Estimated by a model fitted to DFT

When Cu at an interstitial site paired with W at a site normally held by Hf at nearest-neighbour distance in monoclinic HfO2 is calculated with surrogate HSE06 (remark: shallow levels aren't counted), the transition level below conduction band (-1/-2) is 0.67 eV.
We ran estimated HSE06 on the Li_Al-V_Al complex in α-Al2O3 (remark: shallow levels aren't counted) and found that its E(-3/-4) − E_VBM is 2.56 eV.